Estimates for ideal, clean interfaces

crystal, theory, remark, ideal work of separation (W_sep) [J m-2]
tellurium(10-10) covered by YNi2(110), estimated r²SCAN+rVV10, this method failed a lab check: work of separation, 2.9
lutetium(0001) covered by Ti6O(0001), estimated r²SCAN+rVV10, -, 3.4